Si0.73Zn0.27Ox glass / ML-r²SCAN with HSE06's shift (remark: a learned potential made the glass; this method failed a lab check) / estimated Tauc gap: 4.85 eV
Rb3Ca3AlP4 [P63mc] / ML-r2SCAN / optical permittivity ε_opt: 5.57
ScInTeO6 [P312], temperature: 300 K / ML-r2SCAN / κL (isotopically pure): 11.8 W/(m·K)
interface between Ni(111) and antifluorite-structured Li2O(111) / ML-r²SCAN+rVV10 (remark: this method failed a lab check) / work of separation (WoS): 0.73 J m⁻²